Estimates, from a fitted model

# ML-estimated bulk modulus [gigapascals]
Al0.2Fe0.8O2H (Pmn21, No. 31): 153
GaH3: 8.8
Lu0.8Pr0.2VO4: 134
Cu3O: 110
Dy3Ag4In3S11: 62
Nb0.1017GeB0.015C0.9153: 134
CaBi2S4: 38.3
Y3VAu5: 112
Y2Te4.2Sn2S2.8: 31.4
La2N3: 104
Sb2O50: 8.9
Ni2Mo3C0.4N0.6 (P4132): 344
YbSb0.1P0.9: 94
GaFeS3 (R3c, No. 161): 52
TlHS: 14.6
Ru0.95Nb0.05: 316
Na4Zr4In2SnO15: 124
CeO: 131
Ca2FeH6: 62
Na2BeC2O6: 41.3
CeAs2N2O8: 36.9
Ce2Co2Sc: 60
CeNi4Au: 153
YZr2: 67
Co8Ge2B3: 217
Mn3CuSe3Br2O15: 34.6
V3C2: 274
SmCu1.2In0.8: 70
Cu2BeZr2O7: 156
Co2Re3O8: 184
MnPdNi2: 157
Y0.95Dy0.05: 41.2